Surrogate-model predictions

Within ML-predicted r2SCAN+rVV10, monoclinic tantalum diantimonide (201̄) on trigonal zirconium disulfide (0001) (remark: this method failed a lab check: work of separation) is found to have a W_sep of 0.3 J m⁻². Within ML-predicted r2SCAN+rVV10, trigonal tellurium (101̄0) on rock-salt sodium iodide (100) is found to have a W_sep of 0.2 J m⁻². Fm-3m CdO(100) on Pm-3m TlCl(100) was studied in ML-predicted r2SCAN+rVV10, where its W_sep equals 0.3 J m⁻². rhombohedral trinickel diselenide (101̄1) on trigonal Ni₂In₃ (011̄1) was studied in ML-predicted r2SCAN+rVV10, where its W_sep equals 1.3 J m⁻². Within ML-predicted r2SCAN+rVV10, Cmcm Y3Ge4(001) on P-3m1 Sc2C(01-11) is found to have a W_sep of 1.9 J m⁻². Within ML-predicted r2SCAN+rVV10, P-31m SrSb2O6(10-12) on Pna21 MgGeN2(010) is found to have a W_sep of 2 J m⁻². Within ML-predicted r2SCAN+rVV10, cubic scandium dodecaboride (110) on rock-salt neodymium monotelluride (100) is found to have a W_sep of 2.1 J m⁻². I4/mcm Co2B(110) on P63/mmc Tc(10-10) was studied in ML-predicted r2SCAN+rVV10, where its W_sep equals 5 J m⁻². Within ML-predicted r2SCAN+rVV10, hexagonal nickel antimonide (101̄1) on hexagonal samarium (0001) is found to have a W_sep of 3 J m⁻². calcium (111) deposited on dititanium nitride (101) was studied in ML-predicted r2SCAN+rVV10 (remark: this method has passed no lab check, and failed one on pairs that react), where its W_sep equals 1.8 J m⁻². Within ML-predicted r2SCAN+rVV10, B₂₇-TiB (101) on L21 Co₂FeAl (110) is found to have a W_sep of 4 J m⁻². Im-3m W(111) on P4/nmm BiOI(001) was studied in ML-predicted r2SCAN+rVV10 (remark: this method failed a lab check: work of separation), where its W_sep equals 0.9 J m⁻².